1. orthorhombic Ba2InGaO5(130) surface (space group #74), from the bulk band edges: ML-r²SCAN ionization potential (IP) 4.49 eV